Predictions of a model fitted to DFT for possibly hypothetical materials

1. CaIn2P2 (10-10) on top of ZnSe (110): ML-r2SCAN+rVV10 (remark: this method failed a lab check) work of separation 0.5 J/m²
2. Hf2Si (001) on top of Na2Se (111): ML-r2SCAN+rVV10 (remark: this method failed a lab check) work of separation 0.7 J/m²
3. Im-3m Cr(111) on 4H SiC(0001)B, fit 3: ML-r2SCAN+rVV10 (remark: this method failed a lab check) work of separation 5.2 J/m²
4. Ta2Te3 (20-1) on top of tetragonal YSi2 (001): ML-r2SCAN+rVV10 (remark: this method failed a lab check) work of separation 0.4 J/m²